Estimates, from a fitted model

Columns: ML-estimated indentation hardness [GPa]; ML-estimated Debye temperature [kelvin]
GeMn5O2 | 5.8, 389
PrTe3Zn4 | 1.72, 219
BiKTe2 | 0.73, 166
Au2BaSe4Si | 1.64, 148
ScB0.61Rh3C0.39 | 8.7, 398
C0.85N0.15 | 31.0, 786
Hf0.3Zr0.7B2 | 20.2, 826
YbO12 | 2.13, 233
Al12Y | 3.37, 447
B6Er2Ni21 | 9.3, 428
Ge0.63V0.37 | 7.0, 473
Ce0.15Pr0.85 | 0.493, 142
Ca0.77Sn0.23S | 2.75, 354
hexagonal NbGe0.1854N0.7416 (P-6m2, #187) | 9.8, 500
Ce0.082Ti0.738Ta0.1Al1.08 | 5.5, 467
trigonal Mg2Sn2Yb (P-3m1, #164) | 2.73, 236
Ti0.75Zr2.25SnC2 | 4.65, 514
VFe3 | 4.72, 470
trigonal S2Sb2Yb (P-3m1, #164) | 2.13, 209
Ta0.1Mo0.9 | 3.97, 430
Ta0.3V0.7C | 32.2, 779
CuGeTi | 5.1, 413
orthorhombic AgEuGdSe3 (Pnma, #62) | 1.59, 199
MnSi2Y2 | 7.4, 393